Estimates, from a fitted model

For each compound: ML-estimated atomic volume [Å³]; ML-estimated formation enthalpy [eV/atom]
ReH6C3O3Cl, 11.6 -0.59
H₁₅S₃C₃Cl₃O₄, 11.8 -0.54
Ag₅RbTe₃, 27 -0.34
PdSmCe, 27 -0.60
Ti₄Si₂O, 13.6 -1.37
H₄Na₄O₆Se, 11.7 -1.43
Al₄Mg₂Ge₅O₁₈, 13.3 -2.66
Sr₂Se₈NiAs₂, 26 -0.78